Crystal	Symmetry	Method	Resistivity times mean free path [×10⁻¹⁶ Ω m²]
Pd5Rh4Au	P4/mmm, no. 123	ML-r2SCAN	6.9
BaAg10Mg2	Fmmm, no. 69	ML-r2SCAN	17.0
Mn3Zn4Cu9Pt8	Pm, no. 6	ML-r2SCAN	17.4
YHfZr10	Pmmm, no. 47	ML-r2SCAN	15.9
Y8CAs3Te3	R-3m, no. 166	ML-r2SCAN	28.2
NiCu3Al4	R-3m, no. 166	ML-r2SCAN	12.6
Ni5RhO6	Cmmm, no. 65	ML-r2SCAN	25.9
CsHgF5	Imma, no. 74	ML-r2SCAN	62.3
Hf7Ti2Hg6	P-3c1, no. 165	ML-r2SCAN	25.3
Sc3Ga11	P2/m, no. 10	ML-r2SCAN	18.6
Sr3PdIn2	Cmmm, no. 65	ML-r2SCAN	18.6
YPtZn2Ga	Imm2, no. 44	ML-r2SCAN	10.4
ZrNiAs2	Pnma	ML-r2SCAN	24.7
Sr2SnPt4Ge3	P-4m2	ML-r2SCAN	14.9
HfZr2Al4W3	Pm-3m, no. 221	ML-r2SCAN	14.3
PV2MnN	P4/mmm, no. 123	ML-r2SCAN	13.7
AuPd6Pt5	Immm, no. 71	ML-r2SCAN	7.5
Cu5BiAs	P4/mmm, no. 123	ML-r2SCAN	14.2
Pt5InSi	P4/mmm, no. 123	ML-r2SCAN	13.8
Mn5TaNb6	Cmmm, no. 65	ML-r2SCAN	11.5
Sm2GaTe	Cmcm	ML-r2SCAN	29.5
Y4HfSn4Au4	R-3m, no. 166	ML-r2SCAN	64.7
Ta3Fe4Ga	R-3m, no. 166	ML-r2SCAN	25.1
PtCu2Pd6	C2/m, no. 12	ML-r2SCAN	11.1
BaSrTiY	F-43m, no. 216	ML-r2SCAN	39.0
CuAl5Ga3	Cmcm, no. 63	ML-r2SCAN	11.5
LaHf4N6	Cmcm	ML-r2SCAN	35.7
BaRh3In2	P6/mmm, no. 191	ML-r2SCAN	15.4
Pt3NbCu8	P1, no. 1	ML-r2SCAN	16.9
VPt6Sb	P4/mmm, no. 123	ML-r2SCAN	17.5
TiSc2Pt	Ama2, no. 40	ML-r2SCAN	24.5
Nb3Sc8Pt	R3m	ML-r2SCAN	34.0